Estimated by a model fitted to DFT

We ran ML-r²SCAN+rVV10 on orthorhombic Pb<sub>2</sub>OClF (010) covered by orthorhombic PbZrO<sub>3</sub> (001) and found that its ideal work of separation (W<sub>sep</sub>) is 0.64 J m⁻².

We ran ML-r²SCAN+rVV10 on orthorhombic BaPd (010) covered by tetragonal MnIr (112) and found that its ideal work of separation (W<sub>sep</sub>) is 1.97 J m⁻².

We ran ML-r²SCAN+rVV10 on hexagonal LaGa<sub>2</sub> (0001) covered by monoclinic Cu<sub>6</sub>Sn<sub>5</sub> (001) and found that its ideal work of separation (W<sub>sep</sub>) is 2.29 J m⁻².

When Fm-3m Co2FeAl(100) on Pnnm PtGe2(101) is calculated with ML-r²SCAN+rVV10, the ideal work of separation (W<sub>sep</sub>) is 3.49 J m⁻².

We ran ML-r²SCAN+rVV10 on tetragonal CuAlTe<sub>2</sub> (001) covered by cubic LuIr<sub>2</sub> (100) (remark: this method failed a lab check: work of separation) and found that its ideal work of separation (W<sub>sep</sub>) is 2.22 J m⁻².

When hexagonal Zr (0001) covered by cubic LaBi (100) is calculated with ML-r²SCAN+rVV10, the ideal work of separation (W<sub>sep</sub>) is 1.94 J m⁻².

We ran ML-r²SCAN+rVV10 on P4/mbm Hf3Ge2(110) on Fm-3m Pt(111) and found that its ideal work of separation (W<sub>sep</sub>) is 5.33 J m⁻².

When tetragonal In (110) covered by tetragonal MoO<sub>2</sub> (001) is calculated with ML-r²SCAN+rVV10, the ideal work of separation (W<sub>sep</sub>) is 1.21 J m⁻².

We ran ML-r²SCAN+rVV10 on P63/mmc Ti2InN(0001) on R-3 ZnSnF6(01-12) (remark: this method failed a lab check: work of separation) and found that its ideal work of separation (W<sub>sep</sub>) is 4.18 J m⁻².

We ran ML-r²SCAN+rVV10 on cubic CaSe (100) covered by cubic RuSi (100) and found that its ideal work of separation (W<sub>sep</sub>) is 1.05 J m⁻².

When cubic V (100) covered by orthorhombic IrSi (101) is calculated with ML-r²SCAN+rVV10, the ideal work of separation (W<sub>sep</sub>) is 4.35 J m⁻².

When tetragonal SrS<sub>2</sub> (001) covered by orthorhombic Cr<sub>3</sub>C<sub>2</sub> (001) is calculated with ML-r²SCAN+rVV10 (remark: this method failed a lab check: work of separation), the ideal work of separation (W<sub>sep</sub>) is 3.12 J m⁻².

When the Pt<sub>3</sub>Sn (111)/YSi (010) interface is calculated with ML-r²SCAN+rVV10 (remark: this method has passed no lab check, and failed one on pairs that react), the separation work is 2.93 J m⁻².

We ran ML-r²SCAN+rVV10 on cubic HoHg (111) covered by tetragonal Nb<sub>5</sub>Te<sub>4</sub> (110) and found that its ideal work of separation (W<sub>sep</sub>) is 1.49 J m⁻².

We ran ML-r²SCAN+rVV10 on cubic Ge (100) covered by cubic HoTl (110) (remark: this method failed a lab check: work of separation) and found that its ideal work of separation (W<sub>sep</sub>) is 1.94 J m⁻².

When Pm-3m RuAl(110) on Pa-3 PtP2(110) is calculated with ML-r²SCAN+rVV10 (remark: this method failed a lab check: work of separation), the ideal work of separation (W<sub>sep</sub>) is 3.56 J m⁻².

We ran ML-r²SCAN+rVV10 on Cmcm BaPd(010) on R-3m NaRhO2(0001) (remark: this method failed a lab check: work of separation) and found that its ideal work of separation (W<sub>sep</sub>) is 0.94 J m⁻².

We ran ML-r²SCAN+rVV10 on cubic Rh<sub>2</sub>P (111) covered by cubic Cu (100) and found that its ideal work of separation (W<sub>sep</sub>) is 2.68 J m⁻².

When the Sc (0001)/NiGe (011) interface is calculated with ML-r²SCAN+rVV10 (remark: this method has passed no lab check, and failed one on pairs that react), the separation work is 3.73 J m⁻².

We ran ML-r²SCAN+rVV10 on Fm-3m YSe(100) on I-42d MgGeP2(110) (remark: this method failed a lab check: work of separation) and found that its ideal work of separation (W<sub>sep</sub>) is 1.39 J m⁻².

When R-3m Bi4Se3(0001) on P63/mmc PdTe(10-10) is calculated with ML-r²SCAN+rVV10, the ideal work of separation (W<sub>sep</sub>) is 0.41 J m⁻².

We ran ML-r²SCAN+rVV10 on P63/mmc Mo2GaC(0001) on Pnma BaH2(001) (remark: this method failed a lab check: work of separation) and found that its ideal work of separation (W<sub>sep</sub>) is 1.98 J m⁻².

When tetragonal ZrSiO<sub>4</sub> (100) covered by tetragonal FeNi (101) is calculated with ML-r²SCAN+rVV10 (remark: this method failed a lab check: work of separation), the ideal work of separation (W<sub>sep</sub>) is 1.12 J m⁻².

We ran ML-r²SCAN+rVV10 on cubic SnF<sub>3</sub> (111) covered by rhombohedral PdCoO<sub>2</sub> (0001) (remark: this method failed a lab check: work of separation) and found that its ideal work of separation (W<sub>sep</sub>) is 1.62 J m⁻².

When InSe (0001) [P6<sub>3</sub>/mmc] covered by cubic HoRh (111) is calculated with ML-r²SCAN+rVV10 (remark: this method failed a lab check: work of separation), the ideal work of separation (W<sub>sep</sub>) is 1.51 J m⁻².

We ran ML-r²SCAN+rVV10 on P4/mbm RbAlF4(001) on R-3c Ga2O3(01-12) and found that its ideal work of separation (W<sub>sep</sub>) is 0.31 J m⁻².

We ran ML-r²SCAN+rVV10 on cubic AgI (110) covered by orthorhombic BaCl<sub>2</sub> (100) and found that its ideal work of separation (W<sub>sep</sub>) is 0.35 J m⁻².

When Fm-3m Au(111) on R-3m NaYS2(10-11) is calculated with ML-r²SCAN+rVV10 (remark: this method failed a lab check: work of separation), the ideal work of separation (W<sub>sep</sub>) is 0.78 J m⁻².

We ran ML-r²SCAN+rVV10 on the Mg (0001)/N-terminated tungsten carbide-structured TaN (0001) interface (remark: this method has passed no lab check, and failed one on pairs that react) and found that its separation work is 4.37 J m⁻².

We ran ML-r²SCAN+rVV10 on TaN (10-11) [P-6m2] covered by cubic ScSe (100) and found that its ideal work of separation (W<sub>sep</sub>) is 2.57 J m⁻².

We ran ML-r²SCAN+rVV10 on a Mo2B (001)/Cu2ZnGeS4 (001) junction (remark: this method failed a lab check: work of separation) and found that its ideal work of separation (W<sub>sep</sub>) is 2.73 J m⁻².

We ran ML-r²SCAN+rVV10 on orthorhombic Bi<sub>2</sub>O<sub>2</sub>S (110) covered by hexagonal LiO (10-10) and found that its ideal work of separation (W<sub>sep</sub>) is 0.43 J m⁻².